These calculated values have been blurred a little, so none is exact

Task: estimate the approximate r2SCAN result for F(i) in the -1 charge state in zinc-blende InP.
Answer: hopping barrier for long-range diffusion (in all three dimensions) 1.06 eV

Q: What does approximate HSE06 give for Be_Y–V_Y pair carrying total charge -4 in YOF (R-3m) (rhombohedral) (remark: The guest and the vacancy have formal charges of one sign, so they may repel, and be kept together only by the definition; The lowest form's or the saddle's largest moves, in the smaller cell and then in HSE06, add up to over 0.8 Å, so HSE06's value is less sure)?
A: The migration barrier (within the (0 0 1) plane) is 1.81 eV.